Estimated by a model fitted to DFT

SrBiO3 (011)/Rb2TeCl6 (111) by surrogate r²SCAN+rVV10 -> work of separation W_sep 0.38 J m⁻²